# ML estimates for real and hypothetical materials

ML-r2SCAN+rVV10 with HSE06 band edges gives ML MoS$_2$ on a Ti$_2$CCl$_2$ electrode (remark: this method failed a lab check) an electron barrier of 0.56 eV.